Predictions of a model fitted to DFT for known or invented materials (not calculations).

| formula | functional | remark | estimated Tauc gap [eV] |
|---|---|---|---|
| melt-quenched amorphous Te-Se-Ga (30 at.% Se and 7 at.% Ga, balance Te) | ML-r²SCAN with HSE06's shift | a learned potential made the glass; this method failed a lab check | 0.62 |
| melt-quenched amorphous Te-Ga-Ge (17 at.% Ga and 3 at.% Ge, balance Te) | ML-r²SCAN with HSE06's shift | a learned potential made the glass; this method failed a lab check | 0.64 |
| melt-quenched amorphous tantalum germanium yttrium oxide (Ta₀.₄₃Ge₀.₃₂Y₀.₂₅O₂.₀₉) | ML-r²SCAN with HSE06's shift | a learned potential made the glass; this method failed a lab check | 5.02 |
| amorphous Mo71Si17Hf12 oxide | ML-r²SCAN with HSE06's shift | a learned potential made the glass; this method failed a lab check | 4.05 |
| melt-quenched amorphous Sb-Te-As (36 at.% Te and 14 at.% As, balance Sb) | ML-r²SCAN with HSE06's shift | a learned potential made the glass; this method failed a lab check | 0.39 |
| amorphous As24Se57Te19 | ML-r²SCAN with HSE06's shift | a learned potential made the glass; this method failed a lab check | 1.14 |
| melt-quenched amorphous Te-Ge-S (16 at.% Ge and 8 at.% S, balance Te) | ML-r²SCAN with HSE06's shift | a learned potential made the glass; this method failed a lab check | 0.64 |
| amorphous Si72W28 oxide | ML-r²SCAN with HSE06's shift | a learned potential made the glass; this method failed a lab check | 4.56 |